Q: What does ML-r2SCAN give for Y4Ru3Al [P4/mmm]?
A: The colour CIELAB (L*) is 75.